Rough figures, taken from calculations and perturbed at random

According to approximate HSE06, an empty In lattice site directly beside N occupying one O site in InGaZnO4 (P2/m) (an ordered alloy) has a 0/-3 charge-state transition energy above the VBM of 2.56 eV.